Estimates, from a fitted model

Columns: ML-estimated thermal conductivity k [W/(cm K)]; ML-estimated bulk modulus [GPa]; ML-estimated shear modulus [GPa]; ML-estimated thermal expansion coefficient α [10⁻⁶ K⁻¹]
gadolinium thulium iodide GdTmI$_6$ | 0.0069 15.3 8.5 22.5
YbNb2Ni4As4 | 0.063 148 62 11.6
sodium osmium antimonide NaOsSb | 0.0492 63 32.8 18.8
strontium aluminum telluride SrAl$_4$Te$_7$ | 0.0079 25.1 14.8 13.4
(NH$_4$)$_2$AgInF$_6$ (No. 225) | 0.0096 27.6 11.8 27.1
Li$_2$Ta$_2$Zn$_2$S$_3$O$_{14}$ | 0.0149 58 31.8 12.8
calcium nickel cobalt hydride CaNi$_{0.75}$Co$_{0.25}$H$_3$ | 0.255 71 46.5 16.5
K$_3$BSb$_2$ | 0.0142 14.7 7.4 30.5
yttrium aluminum gallium oxide YAl$_3$Ga$_2$O$_9$ | 0.0450 192 96 6.9
GaN$_{0.97}$Co$_{0.03}$ | 0.64 198 112 4.0
CaHg$_2$O$_6$S | 0.0160 69 23.5 13.4
thulium magnesium silicide Tm$_2$MgSi$_2$ | 0.181 85 66 11.5
Ca$_{1.7748}$Ba$_{1.1832}$Mn$_{0.003}$Fe$_{0.099}$Al$_{1.94}$Si$_3$O$_{12}$ | 0.0435 137 80 7.6
cerium bismuth potassium arsenide Ce$_{0.99}$Bi$_{0.01}$K$_{1.91}$As$_2$ (No. 139) | 0.0158 29.8 15.4 22.2
Sb$_{12}$Fe$_2$Co | 0.0152 76 45.2 14.3
As$_2$BaO$_6$ | 0.0490 91 46.9 9.0